Machine-learning estimates, not calculations

We ran ML-estimated r2SCAN+rVV10 on the NbP(001) (I4_1md)/ZrB12(100) (Fm-3m) interface and found that its work per unit area to separate the interface into two free surfaces is 4.14 J/m2.
When the YCu5(0001) (P6/mmm)/NbGe2(0001) (P6_222) interface is calculated with ML-estimated r2SCAN+rVV10, the work per unit area to separate the interface into two free surfaces is 3.52 J/m2.
We ran ML-estimated r2SCAN+rVV10 on Pm-3m Cu3Au(100) on R-3m Bi4Se3(0001) and found that its work per unit area to separate the interface into two free surfaces is 1.22 J/m2.
When I-4 Ni3P(101) on P63/mmc Zr2InN(0001) is calculated with ML-estimated r2SCAN+rVV10, the work per unit area to separate the interface into two free surfaces is 4.66 J/m2.
When the ZnWO4(111) (P2/c)/ScNbO4(11-1) (P2/c) interface is calculated with ML-estimated r2SCAN+rVV10, the work per unit area to separate the interface into two free surfaces is 1.27 J/m2.
When R-3m RbLuSe2(0001) on P-3m1 MgO2H2(0001) is calculated with ML-estimated r2SCAN+rVV10, the work per unit area to separate the interface into two free surfaces is 0.2 J/m2.
We ran ML-estimated r2SCAN+rVV10 on the Pt2Si(101) (I4/mmm)/Pd(111) (Fm-3m) interface and found that its work per unit area to separate the interface into two free surfaces is 3.16 J/m2.
We ran ML-estimated r2SCAN+rVV10 on the Pd4S(001) (P-42_1c)/BaSe(100) (Fm-3m) interface (remark: this method failed a lab check: work of separation) and found that its work per unit area to separate the interface into two free surfaces is 1.42 J/m2.
We ran ML-estimated r2SCAN+rVV10 on P4/mmm TaRu(111) on Fm-3m ZrN(100) and found that its work per unit area to separate the interface into two free surfaces is 3.05 J/m2.
We ran ML-estimated r2SCAN+rVV10 on P63/mmc Nb4AlC3(0001) on P63/mmc MoTe2(0001) (remark: this method failed a lab check: work of separation) and found that its work per unit area to separate the interface into two free surfaces is 1.71 J/m2.
When the ErMg(111) (Pm-3m)/SrPd5(11-21) (P6/mmm) interface is calculated with ML-estimated r2SCAN+rVV10, the work per unit area to separate the interface into two free surfaces is 3.62 J/m2.
We ran ML-estimated r2SCAN+rVV10 on the Hf5Si3(10-11) (P6_3/mcm)/Nb2AlC(10-10) (P6_3/mmc) interface and found that its work per unit area to separate the interface into two free surfaces is 2.81 J/m2.
We ran ML-estimated r2SCAN+rVV10 on P63/mmc PdTe(10-10) on Fm-3m Cu(111) and found that its work per unit area to separate the interface into two free surfaces is 1.84 J/m2.
When the Ti6O(10-10) (P-31c)/Cu3Ge(100) (Pmmn) interface is calculated with ML-estimated r2SCAN+rVV10, the work per unit area to separate the interface into two free surfaces is 3.38 J/m2.
When Fm-3m LaMg3(100) on Fm-3m Cs2TeBr6(100) is calculated with ML-estimated r2SCAN+rVV10 (remark: this method failed a lab check: work of separation), the work per unit area to separate the interface into two free surfaces is 1.1 J/m2.
We ran ML-estimated r2SCAN+rVV10 on the Hf2N2S(01-11) (P-3m1)/CaMgC2O6(10-11) (R-3) interface and found that its work per unit area to separate the interface into two free surfaces is 0.43 J/m2.
When P63/mmc Ti2AlC(0001) on Ibam Ba2ZnAs2(110) is calculated with ML-estimated r2SCAN+rVV10 (remark: this method failed a lab check: work of separation), the work per unit area to separate the interface into two free surfaces is 1.49 J/m2.
When the V3B4(110) (Immm)/W(110) (Im-3m) interface is calculated with ML-estimated r2SCAN+rVV10, the work per unit area to separate the interface into two free surfaces is 5.19 J/m2.
We ran ML-estimated r2SCAN+rVV10 on the CrO2(101) (P4_2/mnm)/PdGe(101) (Pnma) interface and found that its work per unit area to separate the interface into two free surfaces is 1.53 J/m2.
When I-42d SiO2(110) on Fm-3m CsF(110) is calculated with ML-estimated r2SCAN+rVV10, the work per unit area to separate the interface into two free surfaces is 0.63 J/m2.
We ran ML-estimated r2SCAN+rVV10 on the TiB(101) (Pnma)/Lu(0001) (P6_3/mmc) interface and found that its work per unit area to separate the interface into two free surfaces is 3.59 J/m2.
When the MnAs(10-11) (P6_3/mmc)/AlInN2(110) (Pmc2_1) [wurtzite (10-10)] interface is calculated with ML-estimated r2SCAN+rVV10 (remark: this method failed a lab check: work of separation), the work per unit area to separate the interface into two free surfaces is 1.61 J/m2.
When the MoP(10-11) (P-6m2)/BN(110) (F-43m) interface is calculated with ML-estimated r2SCAN+rVV10 (remark: this method failed a lab check: work of separation), the work per unit area to separate the interface into two free surfaces is 1.72 J/m2.
When the Ni3Se2(10-11) (R32)/Cs(110) (Im-3m) interface is calculated with ML-estimated r2SCAN+rVV10, the work per unit area to separate the interface into two free surfaces is 0.9 J/m2.